chalcopyrite MgP2Sn, temperature: 300 by ML-r²SCAN+rVV10 → κL (avg., isotopically pure, 300 K, r2SCAN-BTE) 20.9 W m-1 K-1
As2F2FeO8V (P-1, No. 2), at 300 kelvin by ML-r²SCAN+U → κ_lat without phonon-isotope scattering 5.1 W m-1 K-1
K5P12Rb15Sn4 (P2/m, No. 10) by ML-DFT-r2SCAN → κL (avg., isotopically pure, 300 K, r2SCAN-BTE) 0.39 W m-1 K-1
CrVTeO6 (P42nm), temperature: 300 by ML-DFT-r2SCAN → κL (avg., isotopically pure, 300 K, r2SCAN-BTE) 24.4 W m-1 K-1
AsCa3O6Zn (C2/c, No. 15), at 300 kelvin by ML-r²SCAN+U → κ_lat without phonon-isotope scattering 2.13 W m-1 K-1
wurtz-stannite CdGeLi2S4 by ML-r²SCAN+rVV10 → κL (avg., isotopically pure, 300 K, r2SCAN-BTE) 5.2 W m-1 K-1
manganese selenite (P21/c, No. 14), at 300 kelvin by ML-r²SCAN+rVV10 → κ_lat without phonon-isotope scattering 1.43 W m-1 K-1
Mg2OSe (Pna21, No. 33), temperature: 300 by ML-DFT-r2SCAN → κL (avg., isotopically pure, 300 K, r2SCAN-BTE) 8.3 W m-1 K-1
TmZnAsO (P4/nmm), temperature: 300 by ML-DFT-r2SCAN → κL (avg., isotopically pure, 300 K, r2SCAN-BTE) 5.2 W m-1 K-1
LaSTeTl (C2/m, No. 12) by ML-DFT-r2SCAN → κL (avg., isotopically pure, 300 K, r2SCAN-BTE) 0.82 W m-1 K-1
CaO6SeZn2 (R3, No. 146), at 300 kelvin by ML-DFT-r2SCAN → κ_lat without phonon-isotope scattering 2.48 W m-1 K-1
Mg2P4SiSn (I-4, No. 82), at 300 kelvin by ML-DFT-r2SCAN → κ_lat without phonon-isotope scattering 19.1 W m-1 K-1
F3LiOTi (P21, No. 4), at 300 kelvin by ML-DFT-r2SCAN → κ_lat without phonon-isotope scattering 2.92 W m-1 K-1
Cr2Cs4F20HgNa8 (Fm-3m, No. 225), at 300 kelvin by ML-r²SCAN+U → κ_lat without phonon-isotope scattering 1.15 W m-1 K-1
La18InSn4VO36 (P3), at 300 K by ML-DFT-r2SCAN → κ_lat without phonon-isotope scattering 1.77 W m-1 K-1
Al7Cs8GaS8Se8 (P21/c, No. 14) by ML-r²SCAN+rVV10 → κL (avg., isotopically pure, 300 K, r2SCAN-BTE) 0.33 W m-1 K-1
AgAlCa2Te4 (I-42m, No. 121) by ML-r²SCAN+rVV10 → κL (avg., isotopically pure, 300 K, r2SCAN-BTE) 0.64 W m-1 K-1
Mg3NiO8Zn4 (P-3m1, No. 164) by ML-r²SCAN+rVV10 → κL (avg., isotopically pure, 300 K, r2SCAN-BTE) 13.5 W m-1 K-1
Pt3Se8Ta2 (Pbam, No. 55) by ML-DFT-r2SCAN → κL (avg., isotopically pure, 300 K, r2SCAN-BTE) 8.4 W m-1 K-1
Ag2Al2Mg2Se7Sn (P-42m, No. 111), at 300 kelvin by ML-r²SCAN+rVV10 → κ_lat without phonon-isotope scattering 0.93 W m-1 K-1
CaZnS2 (Pna21), temperature: 300 by ML-DFT-r2SCAN → κL (avg., isotopically pure, 300 K, r2SCAN-BTE) 2.51 W m-1 K-1
CdO5Ti2 (Cmcm, No. 63) by ML-DFT-r2SCAN → κL (avg., isotopically pure, 300 K, r2SCAN-BTE) 4.0 W m-1 K-1
HfKNaS3 (Cm, No. 8), temperature: 300 by ML-DFT-r2SCAN → κL (avg., isotopically pure, 300 K, r2SCAN-BTE) 1.62 W m-1 K-1
GeHgK2Te4 (P-1, No. 2) by ML-r²SCAN+rVV10 → κL (avg., isotopically pure, 300 K, r2SCAN-BTE) 0.35 W m-1 K-1
AsGaP (P21/c, No. 14), temperature: 300 by ML-DFT-r2SCAN → κL (avg., isotopically pure, 300 K, r2SCAN-BTE) 20.5 W m-1 K-1
F8Li3LuMg (P-3, No. 147), temperature: 300 by ML-DFT-r2SCAN → κL (avg., isotopically pure, 300 K, r2SCAN-BTE) 3.5 W m-1 K-1
Cs2Mg2P3Sb (C2, No. 5) by ML-DFT-r2SCAN → κL (avg., isotopically pure, 300 K, r2SCAN-BTE) 1.34 W m-1 K-1
Sc2Se3Te3Y2 (P-1, No. 2) by ML-DFT-r2SCAN → κL (avg., isotopically pure, 300 K, r2SCAN-BTE) 2.63 W m-1 K-1
B3Ge2Li7O12 (I-4, No. 82), at 300 kelvin by ML-DFT-r2SCAN → κ_lat without phonon-isotope scattering 12.2 W m-1 K-1
potassium carbodiimide (C2/m, No. 12), at 300 kelvin by ML-DFT-r2SCAN → κ_lat without phonon-isotope scattering 2.49 W m-1 K-1
CaCsNaS4Si (I212121, No. 24) by ML-DFT-r2SCAN → κL (avg., isotopically pure, 300 K, r2SCAN-BTE) 1.11 W m-1 K-1
IrO4Sc (P2/c, No. 13), at 300 kelvin by ML-DFT-r2SCAN → κ_lat without phonon-isotope scattering 11.5 W m-1 K-1